Estimates, from a fitted model

WSO6 has an ML-estimated energy gap of approximately 3.57 electron volts. Zn0.97Cd0.03Se has an ML-estimated energy gap of approximately 2.70 electron volts. EuV2ClO9 has an ML-estimated energy gap of approximately 2.05 electron volts. LaInSeSO has an ML-estimated energy gap of approximately 1.32 electron volts. LiNb0.08Sb0.92O3 has an ML-estimated energy gap of approximately 4.77 electron volts. K1.5Rb0.5S has an ML-estimated energy gap of approximately 2.07 electron volts. K2Be2Si6Te15 has an ML-estimated energy gap of approximately 1.70 electron volts. MgSb has an ML-estimated energy gap of approximately 0.71 electron volts. CsZn18GaS15Cl10 has an ML-estimated energy gap of approximately 3.10 electron volts. Sr2Mg2AgAs3 has an ML-estimated energy gap of approximately 1.66 electron volts. La2OSe2 has an ML-estimated energy gap of approximately 2.77 electron volts. Li2EuGeSe4 has an ML-estimated energy gap of approximately 1.83 electron volts. Rb0.15LiK0.85Se (P4/nmm, No. 129) has an ML-estimated energy gap of approximately 3.10 electron volts. GdYS3 has an ML-estimated energy gap of approximately 1.17 electron volts. Cu3Bi6S10O has an ML-estimated energy gap of approximately 0.36 electron volts. Cd3Er3K3Se11Sr2 has an ML-estimated energy gap of approximately 2.32 electron volts.